Estimated by a model fitted to DFT

Compound & Method & Remark & Ideal work of separation [J m⁻²] \\
\hline
rhombohedral B$_{13}$C$_2$(01-12) with an orthorhombic TiGe$_2$(010) overlayer & ML-estimated r2SCAN+rVV10 & - & 2.9 \\
Fm-3m Cu(110) on R-3m BaGeF6(01-12) & ML-estimated r2SCAN+rVV10 & this method failed a lab check: work of separation & 0.6 \\
orthorhombic PtF$_4$(110) with an orthorhombic SrZnO$_2$(100) overlayer & ML-estimated r2SCAN+rVV10 & - & 1.6 \\
cubic LuN(100) with a hexagonal GaN(11-20) overlayer & ML-estimated r2SCAN+rVV10 & - & 1.1 \\
cubic LaPd$_3$(111) with a cubic HoTl(111) overlayer & ML-estimated r2SCAN+rVV10 & - & 2.3 \\
tetragonal Nb$_3$Si$_2$(110) with a cubic ScRh$_3$(110) overlayer & ML-estimated r2SCAN+rVV10 & - & 5.6 \\
orthorhombic BaSiO$_3$(001) with a trigonal BaZnO$_2$(10-10) overlayer & ML-estimated r2SCAN+rVV10 & - & 1.1 \\
Im-3m Na(111) on Pbam Ru5Si3(100) & ML-estimated r2SCAN+rVV10 & - & 1.7 \\
tetragonal CuMnAs(001) with a trigonal TiTe$_2$(0001) overlayer & ML-estimated r2SCAN+rVV10 & - & 1.3 \\
cubic Ir(111) with a cubic CoSi$_2$(111) overlayer & ML-estimated r2SCAN+rVV10 & - & 4.5 \\
tetragonal AgYTe$_2$(001) with an orthorhombic Rb$_2$PtS$_2$(001) overlayer & ML-estimated r2SCAN+rVV10 & - & 0.4 \\
Pbam Pb3O4(110) on F-43m ZnTe(110) & ML-estimated r2SCAN+rVV10 & - & 0.3 \\
cubic BeSe(110) with a cubic Rh(100) overlayer & ML-estimated r2SCAN+rVV10 & this method failed a lab check: work of separation & 2 \\
cubic YB$_6$(111) with a hexagonal La(0001) overlayer & ML-estimated r2SCAN+rVV10 & - & 2.1 \\
cubic SrHg(110) with a cubic Ir(100) overlayer & ML-estimated r2SCAN+rVV10 & - & 3.3 \\
hexagonal NbN(10-12) with a cubic Au(100) overlayer & ML-estimated r2SCAN+rVV10 & - & 3.9 \\
Sc(0001) on CoSi2(111) (fluorite structure) & ML-estimated r2SCAN+rVV10 & this method has passed no lab check, and failed one on pairs that react & 3.9 \\
Pmmn TaNi3(010) on Fm-3m DyH2(110) & ML-estimated r2SCAN+rVV10 & - & 2.9 \\
tetragonal In(101) with a cubic LiZn(111) overlayer & ML-estimated r2SCAN+rVV10 & - & 1.3 \\
cubic AlSb(110) with a cubic NdZn(110) overlayer & ML-estimated r2SCAN+rVV10 & this method failed a lab check: work of separation & 1.7 \\
cubic Ac(111) with a cubic NiMnSb(110) overlayer & ML-estimated r2SCAN+rVV10 & - & 2.1 \\
cubic C(111) with a cubic TiRu(111) overlayer & ML-estimated r2SCAN+rVV10 & this method failed a lab check: work of separation & 6.2 \\
cubic Na$_3$OCl(110) with a tetragonal MoSi$_2$(101) overlayer & ML-estimated r2SCAN+rVV10 & this method failed a lab check: work of separation & 1.3 \\
hexagonal TiB$_2$(0001) with an orthorhombic HfTe$_5$(021) overlayer & ML-estimated r2SCAN+rVV10 & - & 3.3 \\
RuAl(110)/YAlO$_3$(010) interface & ML-estimated r2SCAN+rVV10 & this method failed a lab check: a work of adhesion's change between two substrates & 2.4 \\
cubic NaBr(100) with an orthorhombic CaCl$_2$(100) overlayer & ML-estimated r2SCAN+rVV10 & - & 0.3 \\
SnSe(010) (Cmcm) with a tetragonal NbP(001) overlayer & ML-estimated r2SCAN+rVV10 & this method failed a lab check: work of separation & 2.5 \\
orthorhombic BiVO$_4$(010) with a trigonal AlPO$_4$(10-10) overlayer & ML-estimated r2SCAN+rVV10 & - & 0.9 \\
I4/mmm TaNi2(001) on F-43m SiC(110) & ML-estimated r2SCAN+rVV10 & this method failed a lab check: work of separation & 3.8 \\
rhombohedral NaHoS$_2$(10-11) with a trigonal HfTe$_2$(0001) overlayer & ML-estimated r2SCAN+rVV10 & this method failed a lab check: work of separation & 0.2 \\
tetragonal Zr$_3$Si(100) with a cubic Fe$_4$N(100) overlayer & ML-estimated r2SCAN+rVV10 & - & 3.7 \\
cubic PrHg(111) with a hexagonal CuS(0001) overlayer & ML-estimated r2SCAN+rVV10 & - & 3.2 \\